# Approximate values from a learned model for known or invented materials (not calculations)

Rb2CdGeTe4 [I-42m] by ML-r2SCAN+rVV10 shifted to the HSE06 gap => theoretical maximum power conversion efficiency of a 0.5 μm thick solar cell from direct absorption 12.9 %
Ca3LaFe2O8 [Amm2] by ML-r2SCAN+U shifted to the HSE06 gap => theoretical maximum power conversion efficiency of a 0.5 μm thick solar cell from direct absorption 22.8 %
Rb2MgSe2 [Ibam, no. 72] by ML-r2SCAN+rVV10 shifted to the HSE06 gap => theoretical maximum power conversion efficiency of a 0.5 μm thick solar cell from direct absorption 1.0 %
Na2AmMoO4(VO4) [Ibca] by ML-r2SCAN shifted to the HSE06 gap => theoretical maximum power conversion efficiency of a 0.5 μm thick solar cell from direct absorption 2.3 %
C13H16AgSnN2 [P-1, no. 2] by ML-r2SCAN+rVV10 shifted to the HSE06 gap => theoretical maximum power conversion efficiency of a 0.5 μm thick solar cell from direct absorption 0.7 %
SrGd2Cr2O7 [I4/mmm, no. 139] by ML-r2SCAN+U shifted to the HSE06 gap => theoretical maximum power conversion efficiency of a 0.5 μm thick solar cell from direct absorption 0.0 %
BaSc2Te4 [Cmcm, no. 63] by ML-r2SCAN+rVV10 shifted to the HSE06 gap => theoretical maximum power conversion efficiency of a 0.5 μm thick solar cell from direct absorption 14.3 %
Rb2HfF4 [I4/mmm, no. 139] by ML-r2SCAN+U shifted to the HSE06 gap => theoretical maximum power conversion efficiency of a 0.5 μm thick solar cell from direct absorption 10.4 %